ML-DFT-r2SCAN predicts that SrY2O4 (space group I41/a) has a high-frequency dielectric constant ε∞ of 3.72.
ML-DFT-r2SCAN predicts that Sr14Mg3Ag7C7N2 (space group C2/c) has a shear modulus G of 17.9 GPa.
ML-DFT-r2SCAN gives the (100) surface of Ge4WO4 (space group I4/m, tetragonal) a surface energy of 0.25 J m-2.
ML-DFT-r2SCAN gives FeVAl2MnBaB2 (space group Amm2, orthorhombic) a bulk modulus B of 77 GPa.